ML-r2SCAN+rVV10 gives trigonal CaMg₂Sb₂ (0001) with a tetragonal ZrSiSe (001) overlayer (remark: this method failed a lab check) a work of separation of 0.50 J/m².
ML-HSE06 with spin–orbit coupling predicts that the InAs₁₋ₓPₓ (x = 0.4375)–InₓGa₁₋ₓAs (x = 0.4375) heterointerface, strained to GaAs (001) (remark: this method failed a lab check) has an electron barrier from the first layer into the second of 0.07 eV.
ML-r2SCAN meta-GGA predicts that melt-quenched amorphous Ti₀.₇₁Si₀.₂₂La₀.₀₇O₁.₉₇ (remark: a learned potential made the glass) has a formation energy of -2.95 eV/atom.
ML-HSE06 hybrid DFT predicts that the (130) facet of Ra₃SrO₄ (Cmmm) (from the bulk band edges) has an ionization energy of 3.51 eV.
ML-r2SCAN meta-GGA gives Dy₄Ni₃As (Pmm2) a shear modulus of 31.0 GPa.
ML-r2SCAN+rVV10 predicts that Sr₈Cd₉AsP₆I₁₀ (P4bm) (remark: without LO-TO splitting) has a highest zone-center phonon frequency of 326 cm-1.
ML-r2SCAN meta-GGA gives La4Th6Ni5O20 (P-1) a formation energy of -3.18 eV/atom.
ML-HSE06 hybrid DFT predicts that the (011̄) facet of Sb₈Se₃O₉ (P1̄) (from the bulk band edges) has an ionization energy of 5.50 eV.
ML-r2SCAN+rVV10 with HSE06 band edges gives Na (110) bonded to CaTiO₃ (001) (orthorhombic perovskite type) an electron barrier of -0.09 eV.
ML-r2SCAN+rVV10 gives MgInGaTe₄ (I4̄) (remark: without LO-TO splitting) a highest zone-center phonon frequency of 256 cm-1.
ML-r2SCAN meta-GGA gives the (101̄0) facet of Mg₁₄CrZn (P6̄m2) a surface energy of 0.74 J/m2.
ML-r2SCAN meta-GGA predicts that the (Sb_Au + Au_Sb) defect complex in La₂Au₂Sb (P4/mbm) (charge: 0) has an energy to exchange two nearby atoms of 1.25 eV.
ML-DFT (PBEsol) gives the (0001) facet of YCuGa₄ (P6̄m2) a surface energy of 0.97 J/m2.
ML-r2SCAN+rVV10 gives the (100) surface of GdBiCr2O6 (Pmn21) a surface energy of 1.54 J/m2.
ML-r2SCAN+rVV10 predicts that Eu₂H₂FBr (P4mm) has a hole mass of 37 m_e.
ML-r2SCAN with hybrid band edges predicts that a-Hf₀.₉Ba₀.₁O₁.₉/GaN (remark: a learned potential made the glass; this method failed a lab check) has an electron barrier of 1.98 eV.